Within ML-r2SCAN+rVV10, triclinic C20H20AsCl6O4Se8 in P-1 is found to have a plasma energy ħω_p of 0.71 eV.

Within ML-r2SCAN, Nb2Ni2AgPd in Pca21 is found to have a plasma energy ħω_p of 3.63 eV.

Within ML-r2SCAN, tetragonal ZnGa5Sn in P4/mmm is found to have a plasma energy ħω_p of 9.04 eV.

tetragonal RbCu4S3 in P4/mmm was studied in ML-r2SCAN, where its plasma energy ħω_p equals 2.06 eV.

Within ML-r2SCAN, orthorhombic CoAs2Pt in Ama2 is found to have a plasma energy ħω_p of 3.69 eV.

Y2Hf3 in Cmcm was studied in ML-r2SCAN, where its plasma energy ħω_p equals 2.41 eV.

Within ML-r2SCAN, rhombohedral Sc4Rh2Fe in R-3m is found to have a plasma energy ħω_p of 2.93 eV.

Within ML-r2SCAN, MnRhPt6 in Fm-3m is found to have a plasma energy ħω_p of 5.63 eV.